Estimated by a model fitted to DFT

orthorhombic ZrGe2 (001) on cubic Cu (100) / ML-predicted r2SCAN+rVV10 / work of separation W_sep 2.59 J/m²